AlAs(100) [F$\bar{4}$3m] with a LaS(100) [Fm$\bar{3}$m] overlayer, lattice match 2; ML-r2SCAN+rVV10 (remark: this method failed a lab check); work of interfacial separation: 1.36 J m⁻²
BiOCl(001) [P4/nmm] with a TbMg(100) [Pm$\bar{3}$m] overlayer; ML-r2SCAN+rVV10 (remark: this method failed a lab check); work of interfacial separation: 1.60 J m⁻²
Y$_{2}$GeO$_{5}$(10$\bar{1}$) [C2/c] with an IrO$_{2}$(110) [P4$_{2}$/mnm] overlayer; ML-r2SCAN+rVV10 (remark: this method failed a lab check); work of interfacial separation: 1.64 J m⁻²
RbI(100) [Fm$\bar{3}$m] with a CdF$_{2}$(110) [Fm$\bar{3}$m] overlayer; ML-r2SCAN+rVV10 (remark: this method failed a lab check); work of interfacial separation: 0.44 J m⁻²
HfO$_{2}$(010) [Pbca] with a PdF$_{4}$(100) [Fdd2] overlayer; ML-r2SCAN+rVV10 (remark: this method failed a lab check); work of interfacial separation: 1.83 J m⁻²
TaGe$_{2}$(10$\bar{1}$0) [P6$_{2}$22] with a Cr$_{2}$AlC(0001) [P6$_{3}$/mmc] overlayer; ML-r2SCAN+rVV10 (remark: this method failed a lab check); work of interfacial separation: 4.39 J m⁻²
HoS(100) [Fm$\bar{3}$m] with a RbI(100) [Fm$\bar{3}$m] overlayer; ML-r2SCAN+rVV10 (remark: this method failed a lab check); work of interfacial separation: 0.41 J m⁻²
ZnSnSb$_{2}$(100) [I$\bar{4}$2d] with a V$_{2}$B$_{3}$(010) [Cmcm] overlayer; ML-r2SCAN+rVV10 (remark: this method failed a lab check); work of interfacial separation: 2.60 J m⁻²
R-3m RbSmSe2(10-11) on P6/mmm YGa2(11-20); ML-r2SCAN+rVV10 (remark: this method failed a lab check); work of interfacial separation: 0.79 J m⁻²
CaSO$_{4}$(010) [Cmcm] with a SrAg$_{5}$(11$\bar{2}$1) [P6/mmm] overlayer; ML-r2SCAN+rVV10 (remark: this method failed a lab check); work of interfacial separation: 0.46 J m⁻²
CdSe(11$\bar{2}$0) [P6$_{3}$mc] with a Ta(100) [Im$\bar{3}$m] overlayer; ML-r2SCAN+rVV10 (remark: this method failed a lab check); work of interfacial separation: 2.20 J m⁻²
Mg$_{2}$Sn(111) [Fm$\bar{3}$m] with a HfSi(110) [Pnma] overlayer; ML-r2SCAN+rVV10 (remark: this method failed a lab check); work of interfacial separation: 1.38 J m⁻²
Ta$_{5}$Si$_{3}$(211) [I4/mcm] with a BP(111)B [F$\bar{4}$3m] overlayer; ML-r2SCAN+rVV10 (remark: this method failed a lab check); work of interfacial separation: 3.85 J m⁻²
Cmcm BaPd(010) on P-3m1 SrZn2P2(10-11); ML-r2SCAN+rVV10 (remark: this method failed a lab check); work of interfacial separation: 0.80 J m⁻²
TaBO$_{4}$(110) [I4$_{1}$/amd] with a FeSn$_{2}$(110) [I4/mcm] overlayer; ML-r2SCAN+rVV10 (remark: this method failed a lab check); work of interfacial separation: 0.92 J m⁻²
BaAgP(10$\bar{1}$0) [P6$_{3}$/mmc] with a SrSnO$_{3}$(010) [Pnma] overlayer, lattice match 2; ML-r2SCAN+rVV10 (remark: this method failed a lab check); work of interfacial separation: 1.11 J m⁻²